Calculated results with some random noise added

compound	space group	system	theory	remark	result
4H-SiC	P63mc	scandium at a silicon site paired with a carbon vacancy	approximate HSE06	-	binding energy (Fermi level at the conduction band's bottom) 2.35 eV
anatase (TiO2)	-	substitutional N on the O site with substitutional Al on the Ti site as its nearest neighbour	approximate HSE06	-	fixed-charge binding energy for Al_Ti(-1) + N_O(+5) → Al_Ti–N_O(+4) 0.72 eV
α-quartz SiO2	-	F on O's site next to a vacancy of Si	approximate HSE06	-	depth of the +1/0 level below the CBM 5.08 eV
SiGe, ordered as zinc blende (the real alloy is random)	-	Ga_Si-P_Si pair	approximate HSE06	Ga_Si–P_Si(0) can rearrange into a lower defect; P_Si(+1) can rearrange into a lower defect	binding energy (Fermi level at the conduction band's bottom) 0.39 eV